Properties predicted by machine learning for materials that may not exist (not calculations):

ML-r²SCAN predicts that amorphous Fe39B25Co36 (remark: a learned potential made the glass; the modulus is about 15% above a fully relaxed glass's) has an E-modulus of 192 GPa.
ML-r2SCAN with HSE06 band edges predicts that the V_Pb defect in tetragonal Ag2MgPbS4 in I-4, tetragonal (remark: further charges may be stable) has an ε(0/-1) − Ev of 1.07 eV.